A machine-learned model estimated all of the following values to approximate the stated functional; they are not calculations or measurements. Some random noise has been added.

At the ML-predicted r2SCAN level, the interface segregation energy (referenced to the dopant inside the semiconductor, negative if the best interface site attracts it) for vanadium at an interstitial site in the interfacial region of VIr (relaxed from COD 2310206)/Si (100) (remark: an idealized interface) is -1.9 eV.
ML-predicted HSE06 predicts the E_bind (energy cost of separating the pair) for neutral pair from neutral constituents for a substitutional magnesium atom complexed with a substitutional magnesium atom (Mg_{Ge}–Mg_{Ge}) in diamond-cubic Ge to be 1.4 eV.
With exchange and correlation described by ML-predicted r2SCAN, the solute segregation energy (energy with the dopant at its preferred interface site less that with it in the semiconductor) for an interstitial W atom at the buried interface of Y3Si5-covered Ge (111) (remark: an idealized interface) is about -2.07 eV.
As for substitutional Al at the boundary between Si (110) and a film of YZn3 (remark: an idealized interface), the interfacial segregation energy (energy at the preferred interface site, taking the semiconductor interior as zero) with ML-predicted r2SCAN comes out at -1.1 eV.
Based on ML-predicted HSE06, the interstitial trapping energy for an extra Ni atom between lattice sites attached to a complex of one vacancy and three Ga on adjoining lattice sites in Ge (remark: all defects neutral) is estimated at about 2.09 eV.
ML-predicted r2SCAN+rVV10 | the interface between Ru (0001) and Ti-terminated PbTiO3 (100) containing 11.5 Cl atoms per square nanometre (remark: this method failed a lab check: a work of adhesion's change between two substrates) | work of separation after relaxation | about 0.6 J/m²
For the Al (001)/C54-structured TiSi2 (111) interface with O at a dose of 1.3e15 cm^-2 (remark: not checked against measurements), the relaxed work of separation (impurity left on the energetically preferred surface) expected from ML-predicted r2SCAN is 0.1 J/m².
The table lists the ML-predicted r2SCAN energy of segregation (dopant at the optimal interface site minus dopant in the semiconductor) for an extra Li atom between lattice sites at the interface that Ge (110) forms with Mo3Ge (remark: an idealized interface) as about -0.9 eV.
Modelling Be occupying one Ge site at the boundary between Ge (100) and a film of W (remark: an idealized interface) with ML-predicted r2SCAN, one finds that the interfacial dopant segregation energy is -0.9 eV.
ML-predicted HSE06 | the Fe–Zr complex (Fe_i–Zr_i) in anatase TiO2 (I41/amd, No. 141) | binding energy (positive if they attract) (between neutral defects) | -0.24 eV
The ML-predicted HSE06 prediction for the binding energy (positive if they attract) (between neutral defects) of the W–C complex (Wᵢ–C_P) in zinc-blende indium phosphide (F4̄3m, No. 216) is about 2.1 eV.
